Surrogate-model predictions for known or invented materials

ML-HSE06 predicts that PbCeAg2I8 (lead cerium silver iodide) in No. 2 has a predicted electronic band gap of 0.97 eV.
ML-PBEsol gives Sc2MoSi2 (scandium molybdenum silicide) in No. 127 a G-modulus of 87 GPa.